Machine-learning estimates for materials that may not exist.

1. Al0.1875Ga0.8125Sb/In0.125Ga0.875Sb on Al0.3125Ga0.6875Sb(110): ML-HSE06 + SOC (remark: this method failed a lab check) conduction-band offset (In0.125Ga0.875Sb minus Al0.1875Ga0.8125Sb) -0.2 eV
2. junction between In0.375Ga0.625As0.1875Sb0.8125 and Al0.3125Ga0.6875Sb grown on AlP(001): ML-HSE06 + SOC (remark: this method failed a lab check) conduction-band offset (Al0.3125Ga0.6875Sb minus In0.375Ga0.625As0.1875Sb0.8125) 0.1 eV
3. junction between AlAs0.75Sb0.25 and Zn0.5625Mg0.4375Se grown on InP(001): ML-HSE06 + SOC (remark: this method failed a lab check) conduction-band offset (Zn0.5625Mg0.4375Se minus AlAs0.75Sb0.25) -0.1 eV
4. junction between Al0.8125In0.1875N and AlN grown on ZnO(0001): ML-HSE06 + SOC (remark: this method failed a lab check) conduction-band offset (AlN minus Al0.8125In0.1875N) 0.9 eV
5. junction between Si0.125Ge0.875 and In0.125Al0.6875Ga0.1875P grown on Ge(110): ML-HSE06 + SOC (remark: this method failed a lab check) conduction-band offset (In0.125Al0.6875Ga0.1875P minus Si0.125Ge0.875) 0.0 eV
6. junction between In0.1875Ga0.8125As and Zn0.6875Mg0.3125S0.625Te0.375 grown on GaAs0.5625P0.4375(001): ML-HSE06 + SOC (remark: this method failed a lab check) conduction-band offset (Zn0.6875Mg0.3125S0.625Te0.375 minus In0.1875Ga0.8125As) 0.5 eV
7. In0.75Al0.25P/GaAs0.5Sb0.5 on InP(001): ML-HSE06 + SOC (remark: this method failed a lab check) conduction-band offset (GaAs0.5Sb0.5 minus In0.75Al0.25P) -0.2 eV
8. junction between Al0.6875Ga0.3125As0.75Sb0.25 and In0.4375Al0.5625As0.375P0.625 grown on GaAs(001): ML-HSE06 + SOC (remark: this method failed a lab check) conduction-band offset (In0.4375Al0.5625As0.375P0.625 minus Al0.6875Ga0.3125As0.75Sb0.25) -0.1 eV
9. Al0.4375Ga0.5625Sb/MgTe on GaSb(001): ML-HSE06 + SOC (remark: this method failed a lab check) conduction-band offset (MgTe minus Al0.4375Ga0.5625Sb) 0.4 eV
10. junction between In0.9375Ga0.0625As and In0.4375Al0.125Ga0.4375As grown on InP(001): ML-HSE06 + SOC (remark: this method failed a lab check) conduction-band offset (In0.4375Al0.125Ga0.4375As minus In0.9375Ga0.0625As) 0.3 eV
11. junction between In0.75Al0.25P0.9375Sb0.0625 and Zn0.75Cd0.25Se0.25Te0.75 grown on InAs0.25P0.75(001): ML-HSE06 + SOC (remark: this method failed a lab check) conduction-band offset (Zn0.75Cd0.25Se0.25Te0.75 minus In0.75Al0.25P0.9375Sb0.0625) 0.3 eV
12. AlAs0.6875P0.3125/Hg0.5Zn0.5S on Hg0.5625Zn0.4375S0.5Se0.5(110): ML-HSE06 + SOC (remark: this method failed a lab check) conduction-band offset (Hg0.5Zn0.5S minus AlAs0.6875P0.3125) -1.0 eV
13. junction between In0.3125Al0.6875As0.25P0.75 and Al0.0625Ga0.9375P0.6875Sb0.3125 grown on GaAs(001): ML-HSE06 + SOC (remark: this method failed a lab check) conduction-band offset (Al0.0625Ga0.9375P0.6875Sb0.3125 minus In0.3125Al0.6875As0.25P0.75) 0.3 eV
14. junction between In0.5625Ga0.4375As0.75Sb0.25 and Al0.25Ga0.75As0.25Sb0.75 grown on In0.25Al0.75Sb(001): ML-HSE06 + SOC (remark: this method failed a lab check) conduction-band offset (Al0.25Ga0.75As0.25Sb0.75 minus In0.5625Ga0.4375As0.75Sb0.25) 0.6 eV
15. junction between Al0.3125Ga0.6875As0.5625P0.4375 and Al0.875Ga0.125As0.625P0.375 grown on In0.0625Al0.9375P(001): ML-HSE06 + SOC (remark: this method failed a lab check) conduction-band offset (Al0.875Ga0.125As0.625P0.375 minus Al0.3125Ga0.6875As0.5625P0.4375) -0.3 eV
16. junction between InAs0.5P0.5 and In0.5Al0.25Ga0.25P grown on InAs0.0625P0.9375(001): ML-HSE06 + SOC (remark: this method failed a lab check) conduction-band offset (In0.5Al0.25Ga0.25P minus InAs0.5P0.5) 0.6 eV